* TlSc2InTe4 (space group R-3m, No. 166): ML-r²SCAN+rVV10 ΔHf -1.02 eV per atom